Estimates for ideal, clean interfaces

compound & method & remark & work of separation [J/m^2] \\
\hline
Sb$_{2}$Te(0001) [P$\bar{3}$m1]/NaInS$_{2}$(10$\bar{1}$4) [R$\bar{3}$m] stack & surrogate r2SCAN+rVV10 & this method failed a lab check: work of separation & 0.3 \\
Pd$_{7}$Se$_{2}$(001) [P2$_{1}$/c]/PbI$_{2}$(0001) [P6$_{3}$mc] [4H polytype] stack & surrogate r2SCAN+rVV10 & this method failed a lab check: work of separation & 0.5 \\
TaN(10$\bar{1}$0) [P$\bar{6}$2m]/CaSnO$_{3}$(001) [Pnma] stack & surrogate r2SCAN+rVV10 & this method failed a lab check: work of separation & 3.4 \\
NaScO$_{2}$(10$\bar{1}$4) [R$\bar{3}$m]/MgSe$_{2}$(110) [Pa$\bar{3}$] stack & surrogate r2SCAN+rVV10 & - & 0.7 \\
Ni$_{3}$Sn$_{4}$(001) [C2/m]/TaSi$_{2}$(0001) [P6$_{4}$22] stack & surrogate r2SCAN+rVV10 & - & 2.8 \\
V$_{2}$AlC(0001) [P6$_{3}$/mmc]/Cd(0001) [P6$_{3}$/mmc] stack & surrogate r2SCAN+rVV10 & - & 3.1 \\
WSi$_{2}$(001) [I4/mmm]/BaPd(010) [Cmcm] stack & surrogate r2SCAN+rVV10 & - & 1.7 \\
ErSb(100) [Fm$\bar{3}$m]/YCu$_{5}$(0001) [P6/mmm] stack & surrogate r2SCAN+rVV10 & - & 2 \\
P4/mmm Sr2Nb5O9(001) on P4/mmm TiAl(110) & surrogate r2SCAN+rVV10 & - & 2.2 \\
NbAs$_{2}$(001) [C2/m]/V$_{3}$Si(100) [Pm$\bar{3}$n] stack & surrogate r2SCAN+rVV10 & - & 4 \\
LaZn(110) [Pm$\bar{3}$m]/MgAu(110) [Pm$\bar{3}$m] stack & surrogate r2SCAN+rVV10 & - & 1.9 \\
Pnma SrZrO3(010) on I41/a BaWO4(001) & surrogate r2SCAN+rVV10 & - & 1.4 \\
Pm-3m YbIn(110) on Imm2 SrSi6N8(010) & surrogate r2SCAN+rVV10 & this method failed a lab check: work of separation & 1.7 \\
NiSi(001) [Pnma]/HfO$_{2}$(001) [Pbca] stack & surrogate r2SCAN+rVV10 & this method failed a lab check: work of separation & 1.9 \\
Ba$_{2}$ZnSb$_{2}$(010) [Ibam]/Si$_{2}$CN$_{4}$(100) [Aea2] stack & surrogate r2SCAN+rVV10 & - & 0.8 \\
WC(11$\bar{2}$0) [P$\bar{6}$m2]/ScGe$_{2}$(001) [Cmcm] stack & surrogate r2SCAN+rVV10 & - & 3.2 \\